Estimated by a model fitted to DFT

Task: estimate the ML-r²SCAN+rVV10 result for a tetragonal niobium phosphide (001)/monoclinic Ba₃P₁₄(010) stack (remark: this method failed a lab check: work of separation).
Answer: ideal work of separation 2.1 J/m2